Estimates for ideal, clean interfaces

IrO2 (100)/MoSi2 (001) / ML-estimated r2SCAN+rVV10 / work per unit area to separate the interface into two free surfaces: 3.51 J/m²
Au (110)/Ca2Al2O5 (010) / ML-estimated r2SCAN+rVV10 (remark: this method failed a lab check: work of separation) / work per unit area to separate the interface into two free surfaces: 1.12 J/m²
PtSn2 (110)/CaGa2As2 (10-14) / ML-estimated r2SCAN+rVV10 (remark: this method failed a lab check: work of separation) / work per unit area to separate the interface into two free surfaces: 0.87 J/m²
MoC (10-10)/Au2O3 (010) / ML-estimated r2SCAN+rVV10 (remark: this method failed a lab check: work of separation) / work per unit area to separate the interface into two free surfaces: 2.96 J/m²
Re (0001)/SrTl (111) / ML-estimated r2SCAN+rVV10 / work per unit area to separate the interface into two free surfaces: 2.29 J/m²
Li (110)/BaO (110) stack / ML-estimated r2SCAN+rVV10 (remark: this method failed a lab check: a work of adhesion's change between two substrates) / reversible work per unit area to separate the interface into two free surfaces: 1.22 J/m²
NbAu2 (11-20)/ZrW2 (100) / ML-estimated r2SCAN+rVV10 / work per unit area to separate the interface into two free surfaces: 4.83 J/m²
La(111) on RuO2(110) (rutile structure) / ML-estimated r2SCAN+rVV10 (remark: this method has passed no lab check, and failed one on pairs that react) / reversible work per unit area to separate the interface into two free surfaces: 4.7 J/m²